ML-DFT (r2SCAN) predicts that Sc2KCsSi2Ge2O12 (C2/c) (at 300 K) has a four phonon percent of heat carrying phonons scattering of 10.9.

ML-DFT (r2SCAN) gives PtLi8O6 (P-31m) (at 300 K) a four phonon percent of heat carrying phonons scattering of 8.3.